# Properties predicted by machine learning (not calculations)

Calculations on Mg and Be on each other's sites in MgBe3Se4 [I-42m] (charge: 0) with ML-DFT-r2SCAN yield an energy to exchange two nearby atoms of -0.06 eV. With ML-DFT-r2SCAN, we obtain for the dysprosium–oxygen anti-site defect pair in Dy₂HfO₅ [#2] (charge: 0) an energy to exchange two nearby atoms of 9.35 eV. With ML-DFT-r2SCAN, we obtain for the arsenic–vanadium anti-site defect pair in UV₂As₂ [#129] (charge: 0) an energy to exchange two nearby atoms of 3.62 eV. With ML-DFT-r2SCAN, we obtain for the aluminum–gallium anti-site defect pair in Ga₃AlP₄ [#215] (charge: 0) an energy to exchange two nearby atoms of -0.01 eV. Calculations on the mercury–palladium anti-site defect pair in Pd₂HgS₄ [#227] (charge: 0) with ML-DFT-r2SCAN yield an energy to exchange two nearby atoms of 0.84 eV. With ML-DFT-r2SCAN, we obtain for Y and Th on each other's sites in CaTb2YTh2 [P6/mmm] (charge: 0) an energy to exchange two nearby atoms of -0.05 eV. Calculations on the silver–aluminum anti-site defect pair in AgAlO₂ [#166] (charge: 0) with ML-DFT-r2SCAN yield an energy to exchange two nearby atoms of 7.73 eV. With ML-DFT-r2SCAN, we obtain for the aluminum–zinc anti-site defect pair in ZnNiAl₄ [#51] (charge: 0) an energy to exchange two nearby atoms of 0.40 eV. Calculations on the sulfur–oxygen anti-site defect pair in Ge₄O₃S [#186] (charge: 0) with ML-r2SCAN+rVV10 yield an energy to exchange two nearby atoms of 0.27 eV. With ML-DFT-r2SCAN, we obtain for the copper–gadolinium anti-site defect pair in Gd₂CuO₄ [#139] (charge: 0) an energy to exchange two nearby atoms of 2.13 eV. Calculations on the lanthanum–tellurium anti-site defect pair in LaCd₂BiTe₃O₆ [#2] (charge: 0) with ML-DFT-r2SCAN yield an energy to exchange two nearby atoms of 3.08 eV. Calculations on the strontium–silver anti-site defect pair in BaSrZn₃Ag₂Sn₃ [#147] (charge: 0) with ML-DFT-r2SCAN yield an energy to exchange two nearby atoms of 1.90 eV. Calculations on the titanium–silicon anti-site defect pair in HfTiSi [#62] (charge: 0) with ML-DFT-r2SCAN yield an energy to exchange two nearby atoms of 3.12 eV. Calculations on Cs and Ga on each other's sites in CsRb2Ga9 [I-4m2] (charge: 0) with ML-DFT-r2SCAN yield an energy to exchange two nearby atoms of 3.24 eV. Calculations on Zn and Mg on each other's sites in Sr2Mg3MnZn2 [Cmcm] (charge: 0) with ML-DFT-r2SCAN yield an energy to exchange two nearby atoms of 0.15 eV. Calculations on the nickel–tin anti-site defect pair in LaNi₅Sn [#194] (charge: 0) with ML-DFT-r2SCAN yield an energy to exchange two nearby atoms of 1.26 eV. With ML-DFT-r2SCAN, we obtain for Si and Ti on each other's sites in TiSiO4 [I41/amd] (charge: 0) an energy to exchange two nearby atoms of 3.47 eV. With ML-r2SCAN+U, we obtain for the barium–cerium anti-site defect pair in BaCeO₃ [#167] (charge: 0) an energy to exchange two nearby atoms of 3.26 eV. Calculations on the nickel–silicon anti-site defect pair in NiSiS₃ [#14] (charge: 0) with ML-r2SCAN+rVV10 yield an energy to exchange two nearby atoms of 2.57 eV. With ML-r2SCAN+U, we obtain for the titanium–manganese anti-site defect pair in BaMn₃Ti₁₈O₃₈ [#2] (charge: 0) an energy to exchange two nearby atoms of -0.12 eV. Calculations on the platinum–tellurium anti-site defect pair in Pt₃Te₂ [#12] (charge: 0) with ML-DFT-r2SCAN yield an energy to exchange two nearby atoms of 2.19 eV. With ML-DFT-r2SCAN, we obtain for the scandium–silicon anti-site defect pair in Sc₃IrSi₃ [#62] (charge: 0) an energy to exchange two nearby atoms of 3.41 eV. With ML-DFT-r2SCAN, we obtain for the scandium–copper anti-site defect pair in Sc₃Cu [#62] (charge: 0) an energy to exchange two nearby atoms of 2.14 eV. Calculations on F and O on each other's sites in LaOF [R32] (charge: 0) with ML-DFT-r2SCAN yield an energy to exchange two nearby atoms of 0.35 eV.